Within ML-r²SCAN, NaMo(SO₄)₂ [P3̄, trigonal] is found to have a hole mass of 12 m_e.
Within ML-r2SCAN+rVV10, a-Sb₄₇As₁₈Ge₅Se₃₀ (remark: a learned potential made the glass) is found to have a density of 5.5 g/cm³.
Within ML-r2SCAN, quasi-harmonic to first order, KU₂P₃O₁₄ [Pbcn, orthorhombic] is found to have a mean linear thermal expansion at 300 K by r2SCAN of 8 10⁻⁶/K.
Ca vacancy in CaCu2O2 [I41/amd] (in the growth that favours it most) was studied in ML-r2SCAN with HSE06 band edges (remark: further charges may be stable), where its formation energy with Fermi level in mid gap equals -0.1 eV.
BaMg₂Si₂O₇ [Cmcm, orthorhombic] was studied in ML-r2SCAN, quasi-harmonic to first order, where its mean linear thermal expansion at 300 K by r2SCAN equals 6 10⁻⁶/K.
Bi2TeSe6 [P-1] was studied in ML-r2SCAN+rVV10, where its shear modulus equals 12 GPa.
Within ML-r2SCAN with HSE06 band edges, a film of CuSe₂ on GaAs(110) (remark: this method failed a lab check) is found to have an electron barrier of 0.7 eV.
Sn(IO₃)₄ [P1̄, triclinic] was studied in ML-r2SCAN+rVV10 (remark: without LO-TO splitting), where its highest zone-center phonon frequency equals 849 cm-1.